# Surrogate-model predictions for real and hypothetical materials (not simulated directly)

We ran ML-r²SCAN on monoclinic K<sub>2</sub>Pd(CN)<sub>4</sub> [P2<sub>1</sub>/c] and found that its electron band mass is 3 m_e.

When rhombohedral Bi<sub>2</sub>TeS<sub>2</sub> [R3m] is calculated with ML-r²SCAN+rVV10, the electron band mass is 0.25 m_e.

We ran ML-r²SCAN+rVV10 on trigonal NaCsNpCl<sub>6</sub> [P-31c] and found that its electron band mass is 43 m_e.

When rhombohedral HgMnF<sub>6</sub> [R-3] is calculated with ML-r²SCAN+U, the electron band mass is 1.9 m_e.